ML-r²SCANh gives LiHfAgO3 (#2) an electronic permittivity of 4.14. ML-HSE06 predicts that Ca3Zn3V2TeO14 (#150) has an electronic permittivity of 3.46. ML-r²SCAN+U and PBEsol+U predicts that LaMn2O5 (Pbam) has an electronic permittivity of 6.71. ML-HSE06 gives Ba2SrV2O8 (#166) an electronic permittivity of 3.50. ML-r²SCAN predicts that RbBiTe2 (#194) has an electronic permittivity of 9.9. ML-HSE06, on the structure from r²SCAN+U predicts that TiVO4 (#7) has an electronic permittivity of 6.23. ML-r²SCAN gives SbBiSe3 (#14) an electronic permittivity by r2SCAN of 12.8. ML-r²SCAN predicts that Ac15In2Pd3O30 (#121) has an electronic permittivity of 5.35. ML-r²SCAN and r²SCAN+rVV10 predicts that Tl6Sn2GeS12 (#1) has an electronic permittivity of 6.96. ML-HSE06 predicts that Sr4Al3FeGe2O14 (#62) has an electronic permittivity of 3.09. ML-HSE06 gives FrHBrCl (Pm) an electronic permittivity of 2.52. ML-HSE06 predicts that Li2SiGeO5 (#60) has an electronic permittivity of 2.64.